{"compound": "(0001) Mo₆AgTe₈ surface", "space_group": "R-3", "method": "ML-r2SCAN", "surface energy [J/m2]": 0.3}
{"compound": "(21-30) Ir₃TmB₂ surface", "space_group": "P6/mmm", "method": "ML-r2SCAN", "surface energy [J/m2]": 2.3}
{"compound": "Ag₇NiTi₇Se₇S₉", "space_group": "Amm2", "method": "ML-r2SCAN+rVV10", "formation energy [eV/atom]": -1.0}
{"compound": "Rh₆CrMn₅O₁₃", "space_group": "P3m1", "method": "ML-r2SCAN+U", "bulk modulus [GPa]": 184}
{"compound": "AgAsTeO₆", "space_group": "P-31c", "system": "300 K", "method": "ML-r2SCAN", "isotopically pure lattice thermal conductivity [W/(m K)]": 5}
{"compound": "NbIr on O-terminated diamond(111)", "method": "ML-r2SCAN with HSE06 band edges", "remark": "this method failed a lab check", "electron barrier [eV]": 3.8}
{"compound": "MgY on 4H-SiC(000-1)", "method": "ML-r2SCAN with HSE06 band edges", "remark": "this method failed a lab check", "electron barrier [eV]": 1.8}
{"compound": "Pd₂SrGeSi", "space_group": "P-42m", "method": "ML-r2SCAN", "bulk modulus [GPa]": 97}